# Values estimated by a neural network for real and hypothetical materials

| Formula | Symmetry | Case | Method | Migration energy barrier [eV] |
|---|---|---|---|---|
| HfCe3O8 | I-42m, no. 121 | migration of the O vacancy, ion charge: -2, path: the easiest | ML-HSE06 on a learned potential's paths | 0.40 |
| Ti3SnN | Cmcm | N migration by the vacancy mechanism, path: the easiest | ML-r2SCAN on a learned potential's paths | 2.61 |
| Tl3PbAl7S13 | R3c, no. 161 | migration of the Pb vacancy, ion charge: 1, path: the easiest | ML-HSE06 on a learned potential's paths | 1.43 |
| ZnSb2F12 | P-1, no. 2 | migration of the Zn vacancy, ion charge: 2, path: the easiest | ML-r2SCAN+rVV10 on a learned potential's paths | 1.64 |
| KAgSn | Pnma, no. 62 | diffusion of interstitial K, path: the easiest | ML-r2SCAN+rVV10 on a learned potential's paths | 0.12 |
| HfCO4 | P-1, no. 2 | migration of the O vacancy, ion charge: -2, path: the easiest | ML-HSE06 on a learned potential's paths | 0.83 |
| LaYPdPt | Amm2, no. 38 | migration of the La vacancy, path: the easiest | ML-r2SCAN on a learned potential's paths | 1.11 |
| Zr5Ga3NiRh3O20 | P-1 | O migration by the interstitial mechanism, charge: -2, path: the easiest | ML-r2SCAN+U on a learned potential's paths | 1.24 |
| pyrite-type CuS2 | - | migration of the Cu vacancy, path: the easiest | ML-r2SCAN on a learned potential's paths | 1.11 |
| NbNiB | Cmcm, no. 63 | migration of the B vacancy, path: the easiest | ML-r2SCAN on a learned potential's paths | 1.55 |
| Ca3SiAu2SN2 | P4/mmm, no. 123 | diffusion of interstitial S, path: the easiest | ML-r2SCAN+rVV10 on a learned potential's paths | 0.56 |
| Tm3In4Sn9Rh3 | P-1, no. 2 | diffusion of interstitial Rh, path: the easiest | ML-r2SCAN on a learned potential's paths | 1.05 |
| K2ZnZrSeS3 | P1 | Zn migration by the vacancy mechanism, charge: 1, path: the easiest | ML-HSE06 on a learned potential's paths | 0.93 |
| MnFeGe | P6_3/mmc, no. 194 | diffusion of interstitial Ge, path: the easiest | ML-r2SCAN on a learned potential's paths | 0.47 |
| Zr2Zn3 | P222_1, no. 17 | migration of the Zn vacancy, path: the easiest | ML-r2SCAN on a learned potential's paths | 0.49 |
| Ca4IF7 | P4_2nm, no. 102 | migration of the F vacancy, ion charge: -1, path: the easiest | ML-HSE06 on a learned potential's paths | 0.37 |
| Pd3Pt6W2Au | P6_3/mmc, no. 194 | migration of the Pt vacancy, path: the easiest | ML-r2SCAN on a learned potential's paths | 1.64 |
| c-BN | - | migration of the N vacancy, ion charge: -3, path: the easiest | ML-r2SCAN on a learned potential's paths | 4.60 |
| BaCaS2 | R-3m | Ca migration by the vacancy mechanism, charge: 1, path: the easiest | ML-HSE06 on a learned potential's paths | 1.73 |
| Ag3SbSe4 | I-42m, no. 121 | migration of the Ag vacancy, ion charge: 1, path: the easiest | ML-HSE06 on a learned potential's paths | 0.40 |
| YAsOSe2 | P4/nmm, no. 129 | migration of the O vacancy, ion charge: -2, path: the easiest | ML-r2SCAN on a learned potential's paths | 0.88 |
| Sn2BAs | I-42d, no. 122 | diffusion of interstitial As, path: the easiest | ML-r2SCAN on a learned potential's paths | 0.63 |
| V5Ga3 | I4/mcm, no. 140 | migration of the vanadium vacancy, path: the easiest | ML-r2SCAN on a learned potential's paths | 0.86 |
| ScFe2Ga2C | P4/mmm, no. 123 | migration of the C vacancy, path: the easiest | ML-r2SCAN on a learned potential's paths | 2.33 |